GaCo2SnAsRhN (space group P3m1) / ML-DFT (r2SCAN) / lowest plasmon 17.0 eV